Estimates only: a machine-learned model predicted what each named method would give, and no value below is a calculation or measurement. Some random noise has been added.

Question: For a substitutional C atom at the Cu/Si(110) interface (remark: an idealized interface), what is the interfacial dopant segregation energy in ML-r2SCAN? Answer: -0.4 eV.
Our ML-r2SCAN estimate of the segregation energy (minimum dopant energy over interface sites minus its energy within the semiconductor) for Sb occupying one Ge site at the interface of Ge(110) with an overlayer of LaSi (FeB type) (remark: an idealized interface) is -1.6 eV.
For the segregation energy (energy change on moving the dopant from inside the semiconductor to its most stable interface site) of C substituting for Si at an interface site in the amorphous Hf0.6Mg0.4O1.6/Si(001) stack (remark: an idealized interface; a learned potential made the glass), ML-r2SCAN yields -0.8 eV.
For a single N interstitial at the interface between VN and Si(001) (remark: an idealized interface), the interface segregation energy (referenced to the dopant inside the semiconductor, negative if the best interface site attracts it) at the ML-r2SCAN level of theory is about -2.2 eV.
